Surrogate-model predictions

4H-silicon carbide, K-F pair (K$_{i}$–F$_{C}$) | ML-predicted HSE06 | binding energy (positive if they attract) (between neutral defects) 2.04 eV